# A fitted model's guesses for known or invented materials (not first-principles results)

* VNiRuGe (I-4m2): ML-r²SCAN modulus of rigidity 70 GPa
* bcc Li(100) on a tetragonal AlGaAs2(100) [zincblende (110)] substrate: ML-r2SCAN+rVV10 (remark: this method failed a lab check) work of separation W_sep 1.5 J/m²
* CuZn(110) in contact with NbB(010): ML-r2SCAN+rVV10 (remark: this method failed a lab check) work of separation W_sep 3.6 J/m²
* Ba6 O8 U1 (Fm-3m): ML-r2SCAN+U+rVV10 estimated band gap 0.1 eV
* B2 Mg1 O4 (Pbcn): ML-r2SCAN+rVV10 conduction-band effective mass 0.5 mₑ
* Al4 Fe1 Ga2 La1 (P4/mmm), (100) facet: ML-r²SCAN E_vac − E_F 4.2 eV
* ordered AgGaTe0.5Se1.5 (C2), substitutional Pd on the Se site, in the growth that favours it most: ML-r2SCAN+rVV10 with HSE06 band edges (remark: further charges may be stable) ΔH_f (E_F = E_VBM + E_g/2) 1.7 eV
* Li2 O3 Ti1 (C2/m): ML-r2SCAN and HSE06 static dielectric constant κ 35
* ScMgAuGa (F-43m), (111) surface: ML-PBEsol surface energy 1.1 J/m²
* Hf3Rh5 on In2AsP(110): ML-r²SCAN interfacial energy per unit area (γ_int) 0.6 J/m²
* C1 Ca1 Mg1 (Pnma), C vacancy: ML-DD-RSH-CAM (remark: further charges may be stable) transition level ε(+1/0) measured from the VBM 1.1 eV
* CH3HfH3AsO2·H2O (P21): ML-r2SCAN and r2SCAN+rVV10 optical permittivity ε_opt 3.1
* orthorhombic LaCrO3(110) on a tetragonal PtS(101) substrate: ML-r2SCAN+rVV10 (remark: this method failed a lab check) work of separation W_sep 1.4 J/m²
* amorphous Ta36Si30Sr24La10 oxide: ML-HSE06 (remark: a learned potential made the glass) estimated bandgap energy with band tails included 5.1 eV
* trigonal BaMg2P2(10-11) covered by orthorhombic Nb2B3(010): ML-r2SCAN+rVV10 with HSE06 band edges (remark: this method failed a lab check) n-type Schottky barrier height 0.0 eV
* Mn1 O8 P2 Zn2 (P21/c), (011) facet, from the bulk band edges: ML-r2SCAN+U valence band maximum below the vacuum level 7.0 eV
* amorphous SiO2/HfO2 with an oxide layer of 75% Ga and 25% Al: ML-r²SCAN (remark: a learned potential made the glass; this method failed a lab check; the HfO2 is largely crystalline) threshold voltage shift 0.15 V
* Cd1 Ga1 P1 S1 (R3m), substitutional Eu on the Cd site, in the growth that favours it most: ML-r2SCAN with HSE06 band edges (remark: further charges may be stable) ΔH_f (E_F = E_VBM + E_g/2) 1.7 eV
* BiP5O14 (Pnma): ML-HSE06 estimated band gap 6.6 eV
* Cr1 In2 S6 Y1 (R3), (40-41) facet, from the bulk band edges: ML-HSE06 valence band maximum below the vacuum level 6.9 eV
* Mn1 N4 P4 Zr1 (P21/c): ML-HSEsol estimated band gap 1.5 eV
* In0.8125Al0.1875As/In0.25Ga0.75Sb on GaAs(110): ML-HSE06 + SOC (remark: this method failed a lab check) valence band offset ΔE_v (positive if lower in In0.25Ga0.75Sb) -1.0 eV
* Cr2 K2 O11 (Pmmn): ML-r2SCAN+U+rVV10 incompressibility 29 GPa
* amorphous In41Si40B19 oxide: ML-r2SCAN with HSE06's shift (remark: a learned potential made the glass; this method failed a lab check) estimated optical band gap (Tauc) 3.9 eV